Machine-learning estimates, not calculations

Compound  Functional  Remark  Ideal work of separation [J/m2]
cubic Ca(110)/rhombohedral As(0001) interface  surrogate r2SCAN+rVV10  -  1.97
hexagonal BN(0001)/cubic Mg2Ge(110) interface  surrogate r2SCAN+rVV10  -  0.27
rhombohedral As(0001)/hexagonal SrAg5(0001) interface  surrogate r2SCAN+rVV10  -  1
tetragonal Hf3Te2(001)/cubic FeS2(100) interface  surrogate r2SCAN+rVV10  this method failed a lab check: work of separation  0.79
cubic CaSe(100)/cubic ZnSe(110) interface  surrogate r2SCAN+rVV10  -  0.29
tetragonal TiAl3(101)/chalcopyrite-type CuPN2(110) interface  surrogate r2SCAN+rVV10  this method failed a lab check: work of separation  2.84
monoclinic HfO2(10-1)/rhombohedral NaErS2(0001) interface  surrogate r2SCAN+rVV10  -  0.69
I41md TaAs(001) on Fd-3m MgIn2S4(100)  surrogate r2SCAN+rVV10  this method failed a lab check: work of separation  2.45
tetragonal La2Pd2O5(110)/tetragonal SnO2(101) interface  surrogate r2SCAN+rVV10  -  1.86
hexagonal YB2(10-10)/trigonal BaMg2Bi2(0001) interface  surrogate r2SCAN+rVV10  this method failed a lab check: work of separation  2.08
Fd-3m LuRh2(100) on I-42d CaGeN2(110)  surrogate r2SCAN+rVV10  this method failed a lab check: work of separation  2.78
Fm-3m CdO(100) on Pnma Sr3SiO(010)  surrogate r2SCAN+rVV10  -  1.32